Approximate values from a learned model for possibly hypothetical materials (not simulated directly)

Compound & Symmetry & Case & Functional & Remark & Result \\
\hline
CdCa$_{7}$O$_{8}$ & Fm$\bar{3}$m & - & ML-r2SCAN & - & m$_{h}$ 1.87 m0 \\
F-43m AlAs(110) on I41/a BaWO4(001) & - & - & ML-r2SCAN+rVV10 with HSE06 band edges & - & valence-band offset (film minus the substrate) 3.91 eV \\
C$_{16}$H$_{12}$N$_{2}$O$_{4}$S & P$\bar{1}$ & substitutional fluorine impurity at the oxygen site & ML-r2SCAN with HSE06 band edges & further charges may be stable & E(1+/0) - E$_{VBM}$ 0.85 eV \\
C$_{4}$H$_{9}$ClO$_{2}$S & P2$_{1}$/c & - & ML-r2SCAN+rVV10 & - & bulk elastic modulus 12.3 GPa \\
Pd$_{3}$Ca$_{2}$Si$_{2}$ & C2/m & - & ML-r2SCAN & - & intraband plasma frequency 3.80 eV \\
a-Ca$_{0.33}$P$_{0.31}$Zn$_{0.2}$Al$_{0.16}$O$_{1.54}$ & - & - & ML-r2SCAN with HSE06's shift & a learned potential made the glass; this method failed a lab check & estimated Tauc-plot optical bandgap 5.31 eV \\
SrTl(111)/strontium pyrotantalate (010) & - & - & ML-r2SCAN+rVV10 with HSE06 band edges & this method failed a lab check & Φ$_{Bn}$ -0.01 eV \\
a-Se$_{0.66}$Sb$_{0.34}$ & - & - & ML-r2SCAN+rVV10 & a learned potential made the glass & elastic modulus 19.6 GPa \\
GaSe & P6$_{3}$/mmc & substitutional nitrogen impurity at the selenium site & ML-HSE06 & further charges may be stable & E(0/1-) - E$_{VBM}$ 0.24 eV \\
Be$_{5}$O$_{2}$N$_{2}$ & P6$_{3}$/mmc & - & ML-r2SCANh & - & total (electronic + ionic) dielectric constant 8.6 \\
KLiZnP2O7 & P21/c & - & ML-r2SCAN+rVV10 & - & bulk elastic modulus 42.7 GPa \\
amorphous Si81Mg19 oxide & - & - & ML-r2SCAN & a learned potential made the glass & formation energy per atom (ΔE$_{f}$) -2.91 eV/atom \\
Zr$_{2}$NiO$_{5}$ & Cmmm & - & ML-r2SCAN+U & - & m$_{h}$ 2.09 m0 \\
C$_{14}$H$_{20}$O$_{2}$S & Pmm2 & substitutional lithium impurity at the sulfur site, in the growth that favours it most & ML-r2SCAN with HSE06 band edges & further charges may be stable & formation energy with the Fermi level at midgap 2.67 eV \\
HfCrCuS$_{4}$ & Imma & - & ML-r2SCAN & - & m$_{h}$ 0.80 m0 \\
GaMgBa$_{2}$ & Amm2 & pair of Ba_Ga and Ga_Ba antisite defects, charge: 0 & ML-r2SCAN & - & defect formation energy E$_{form}$ of a closely spaced antisite pair 1.68 eV \\
(010)-oriented SnRu$_{2}$Te surface & Pmn2$_{1}$ & - & ML-r2SCAN+rVV10 & - & workfunction 4.55 eV \\
Sn(100) on Sr-ended SrSnO3(010) (orthorhombic perovskite structure) & - & - & ML-r2SCAN+rVV10 with HSE06 band edges & - & Φ$_{Bn}$ 0.21 eV \\
amorphous Sr0.9Si0.1O1.1 on Si & - & - & ML-r2SCAN with hybrid band edges, after melting in r2SCAN & this method failed a lab check & CBO (barrier for electrons) 1.07 eV \\
(112)-oriented Al$_{2}$SbAs surface & P$\bar{4}$m2 & - & ML-r2SCAN+rVV10 & - & E$_{vac}$ − E$_{VBM}$ 5.26 eV \\
Y6SbAs2S3 & C2/m & - & ML-r2SCAN & - & formation energy from the elements -1.96 eV/atom \\
SiGe (Ge fraction 0.90625)/SiGe (Ge fraction 0.40625) (substrate: Si$_{0.25}$Ge$_{0.75}$(001)) & - & - & ML-HSE06+SOC & this method failed a lab check & valence-band offset (first layer minus the second layer) 0.36 eV \\
Rh$_{2}$SrGe$_{4}$ & C2/m & - & ML-r2SCAN & - & modulus of elasticity in shear 42.0 GPa \\
Pb$_{2}$K$_{3}$CsSe$_{2}$S$_{2}$ & I4mm & - & ML-r2SCAN+rVV10 & - & electron effective mass 0.34 m0 \\